{"formula": "ordered Cs₁.₅Na₀.₅F₃", "sg": "Immm, No. 71", "xc": "ML-r²SCAN+U", "ΔHf [eV/atom]": -2.45}
{"formula": "CrTe₂₆Zr₂₇", "sg": "C2/c, No. 15", "xc": "ML-r2SCAN", "ΔHf [eV/atom]": -0.97}
{"formula": "BaMgO₄Pd", "sg": "I4mm, No. 107", "xc": "ML-r2SCAN", "ΔHf [eV/atom]": -1.87}
{"formula": "AcO₆TaTi", "sg": "P-31c, No. 163", "xc": "ML-r2SCAN", "ΔHf [eV/atom]": -3.49}
{"formula": "In₃ScTi₂", "sg": "P4/mmm, No. 123", "xc": "ML-r2SCAN", "ΔHf [eV/atom]": -0.37}
{"formula": "Au₂Ge", "sg": "Cmc2₁, No. 36", "xc": "ML-PBEsol", "ΔHf [eV/atom]": 0.03}
{"formula": "NTi₆Zr₂", "sg": "Fm-3m, No. 225", "xc": "ML-r2SCAN", "ΔHf [eV/atom]": -0.39}
{"formula": "Ge₃NiO₆", "sg": "R3, No. 146", "xc": "ML-r2SCAN", "ΔHf [eV/atom]": -1.51}